formula & space group & method & electron band mass [m₀] \\
\hline
RbNaFe$_{9}$(SbO$_{4}$)$_{6}$F$_{2}$ & P$\bar{1}$ & ML-r²SCAN+U & 0.70 \\
CoCr$_{2}$AlO$_{6}$ & R3 & ML-r²SCAN+U & 4.2 \\
Ho2Be5Bi3Te5O5 & P4/nmm & ML-HSE06 with spin–orbit coupling & 0.37 \\
Ag$_{5}$BiO$_{4}$ & P2$_{1}$/c & ML-r²SCAN & 1.39 \\
Te$_{12}$H$_{12}$CaN$_{2}$O$_{8}$ & Pba2 & ML-r²SCAN+rVV10 & 0.68 \\
Dy$_{2}$B$_{3}$TeHO$_{7}$ & I4/mmm & ML-r²SCAN & 1.00 \\
Zn$_{3}$CdSn$_{4}$Ge$_{12}$S$_{20}$ & I4 & ML-r²SCAN+rVV10 & 0.55 \\
Sn$_{2}$GeS$_{3}$ & Pmn2$_{1}$ & ML-r²SCAN+rVV10 & 0.32 \\